Formula & Symmetry & System & Theory & Remark & Result \\
\hline
Ir3In3Ga4 & Im-3m & (110) surface & ML-r²SCAN & - & surface energy 1.1 J m-2 \\
K$_2$Ge$_2$Si$_2$O$_7$ & P$\bar{3}$m1 & - & ML-HSE06 & - & total (electronic + ionic) dielectric constant 7 \\
RuSc$_2$Te$_4$ & P1 & - & ML-r2SCAN+rVV10 & - & m$_e$* 0.9 m0 \\
ZnHfP & Pnma & - & ML-r2SCAN, quasi-harmonic to first order & - & r²SCAN orientation-averaged coefficient of linear thermal expansion at 300 K 12 10⁻⁶/K \\
CoSn(SO$_4$)$_2$ & P$\bar{1}$ & Co$_{\mathrm{S}}$ center, at the allowed chemical potentials that minimize its formation energy & ML-r2SCAN with HSE06 band edges & further charges may be stable & defect formation energy with E$_F$ halfway between the VBM and CBM 1.7 eV \\
amorphous Ti47Zr29Cu24 oxide & - & - & ML-r2SCAN+rVV10 & a learned potential made the glass & Young's modulus 119 GPa \\
KAl$_5$Te$_2$Se$_4$S$_8$ & C2/m & - & ML-r²SCAN & - & m$_e$* 0.8 m0 \\
Ag$_2$OS$_2$ & P2$_1$/m & - & ML-r²SCAN & - & elastic shear modulus 9 GPa \\